Values estimated by a neural network

With ML-r2SCAN+U+rVV10, we obtain for In₁₁GaW₁₂O₄₈ (Cmmm) a predicted volume deformation potential of the minimum direct band gap of -0.25 eV.
Calculations on Mg₂Ga₇Ag₄Sn₉ (P1) with ML-r2SCAN yield a CIELAB lightness L* of 89.7.
With ML-r2SCAN, we obtain for Gd₆Ta₉P₃Ru₃W (Fm3̄m) a net magnetization of 1.339 μ_B/atom.
With ML-r2SCAN, we obtain for Mg₁₂In₂BiPd₉ (P4/mmm) a lowest unscreened intraband plasma energy over electric-field directions of 5.21 eV.
With ML-r2SCAN+rVV10, we obtain for the interface between Ir(111) and W-terminated W₂B(001) (remark: this method failed a lab check) a θc of 3 degrees.
Calculations on Ba2InAl4Si3 (P-4m2) with ML-r2SCAN yield a Fermi-level density of states of 0.314 per eV per atom.
Calculations on amorphous Fe59Si23B18 with ML-r2SCAN (remark: a learned potential made the glass) yield an average atomic coordination of 11.7.
Calculations on LaIrRhGa₂ (P2/c) with ML-r2SCAN yield an imaginary part of the dielectric function at 633 nm of 20.5.